ML-r2SCAN gives TiMg3Pd3 [R3m, #160] a plasma frequency of 3.6 eV.

ML-r2SCAN gives InHfCrAl3 [R3m, #160] a compression modulus of 101 GPa.